Machine-learning estimates, not calculations

We ran surrogate HSE06 on La on In's site next to interstitial Cl in CuAu-I ordered InGaAs2 (space group P-4m2) (an ordered alloy) and found that its binding energy (positive if they attract) (La_In(0) + Cl_i(-1) → La_In–Cl_i(-1)) is 0.35 eV.
We ran ML-estimated HSE06 on a pair made of molybdenum-site strontium and molybdenum-site titanium in 2H-MoS2 (space group P63/mmc, No. 194) and found that its binding energy (positive if they attract) (Fermi level at the valence band's top) is 0.98 eV.